* TlOH in #157, strontium on the thallium site: ML-r2SCAN with HSE06 band edges (remark: further charges may be stable) transition level ε(+/0) measured from the VBM 2.41 eV